Machine-learning estimates, not calculations

4H-SiC, oxygen interstitial paired with silicon-site fluorine (Oᵢ–F_Si) by ML-estimated HSE06 => binding energy of the complex (positive = bound) for F_Si[+1] + Oᵢ[0] -> (F_Si–Oᵢ)[+1] 3.57 eV
quartz (SiO₂) in P3₂21, trigonal, silicon-site antimony paired with oxygen-site fluorine (Sb_Si–F_O) by estimated HSE06 => binding energy of the complex (positive = bound) for F_O[+1] + Sb_Si[-1] -> (F_O–Sb_Si)[0] 3.85 eV
Ge, substitutional nitrogen impurity paired with a substitutional beryllium impurity (N_Ge–Be_Ge) by ML-estimated HSE06 => binding energy of the complex (positive = bound) for Be_Ge[-2] + N_Ge[+1] -> (Be_Ge–N_Ge)[-1] 1.03 eV
HfZrO₄ in Pc, monoclinic, hafnium vacancy paired with hafnium-site manganese (V_Hf–Mn_Hf), chemically ordered alloy by ML-predicted HSE06 (remark: shallow levels aren't counted) => (0/-1) defect level above the top of the valence band 1.53 eV
HfO2 in Pca21, W on Hf's site next to interstitial H by ML-predicted HSE06 => binding energy of the complex (positive = bound) for W_Hf[-3] + Hᵢ[-1] -> (W_Hf–Hᵢ)[-4] 0.14 eV
anatase TiO₂ in I4₁/amd, tetragonal, titanium vacancy paired with titanium-site tin (V_Ti–Sn_Ti) by surrogate HSE06 => binding energy of the complex (positive = bound) for Sn_Ti[0] + V_Ti[0] + h⁺ -> (Sn_Ti–V_Ti)[+1] 0.63 eV
Ga2O3 in C2/m, Re migration by the vacancy mechanism, β-phase, on Ga's site, paired with a vacancy of Ga, charge +1 by ML-estimated r²SCAN => migration barrier 2.93 eV
2H-MoS₂ in P6₃/mmc, hexagonal, molybdenum-site tin paired with molybdenum-site lutetium (Sn_Mo–Lu_Mo) by ML-predicted HSE06 => binding energy of the complex (positive = bound) for Lu_Mo[-1] + Sn_Mo[0] -> (Lu_Mo–Sn_Mo)[-1] 0.08 eV
α-BeO, beryllium-site zinc paired with beryllium-site boron (Zn_Be–B_Be) by ML-HSE06 => binding energy of the complex (positive = bound) for EF at the VBM -0.47 eV
GaAs, copper interstitial paired with gallium-site silver (Cuᵢ–Ag_Ga) by ML-HSE06 (remark: shallow levels aren't counted) => (0/-1) defect level below the bottom of the conduction band 1.06 eV
cuprite Cu₂O, diffusion of interstitial molybdenum, 2+ charge state by ML-estimated HSE06 => migration barrier 0.88 eV
cubic Y2O3 in Ia-3, N on O's site next to Sr on Y's site by ML-predicted HSE06 (remark: shallow levels aren't counted) => (+3/+1) defect level above the top of the valence band 1.59 eV
AlN, aluminum-site zinc paired with nitrogen-site arsenic (Zn_Al–As_N) by surrogate HSE06 (remark: shallow levels aren't counted) => (+4/+3) defect level above the top of the valence band 0.41 eV
tetragonal SrTiO3 in I4/mcm, Fe on Sr's site next to W on Sr's site by ML-HSE06 (remark: shallow levels aren't counted) => (+3/+2) defect level above the top of the valence band 2.22 eV
tetragonal ZrO₂, diffusion of interstitial iron, neutral charge state by estimated HSE06 => migration barrier 1.09 eV
α-quartz GeO₂, diffusion of interstitial molybdenum, 2+ charge state by ML-predicted HSE06 => migration barrier 0.99 eV